Estimated by a model fitted to DFT

{"formula": "TaGe2(0001) [P6_222] on a Bi2Te3(0001) [R-3m] substrate", "xc": "ML-r2SCAN+rVV10", "remark": "this method failed a lab check: work of separation", "work of separation [J/m²]": 0.92}
{"formula": "NbAs(103) [I4_1md] on a MnIr(110) [P4/mmm] substrate", "xc": "ML-r2SCAN+rVV10", "work of separation [J/m²]": 3.21}
{"formula": "Os(10-10) [P6_3/mmc] on a CrB(010) [Cmcm] substrate", "xc": "ML-r2SCAN+rVV10", "work of separation [J/m²]": 5.81}
{"formula": "I4/mcm Ir3Si(101) on Im-3m Nb(110)", "xc": "ML-r2SCAN+rVV10", "work of separation [J/m²]": 5.7}
{"formula": "La(111) [Fm-3m] on a ThS2(001) [Pnma] substrate", "xc": "ML-r2SCAN+rVV10", "remark": "this method failed a lab check: work of separation", "work of separation [J/m²]": 1.77}
{"formula": "TaMoN(001) [P4/nmm] on a CuAl(001) [C2/m] substrate", "xc": "ML-r2SCAN+rVV10", "work of separation [J/m²]": 1.74}
{"formula": "Zn(0001) [P6_3/mmc] on a ZrTe5(010) [Cmcm] substrate", "xc": "ML-r2SCAN+rVV10", "work of separation [J/m²]": 0.3}
{"formula": "Pd2B(010) [Pnnm] on a SrS(100) [Fm-3m] substrate", "xc": "ML-r2SCAN+rVV10", "remark": "this method failed a lab check: work of separation", "work of separation [J/m²]": 1.07}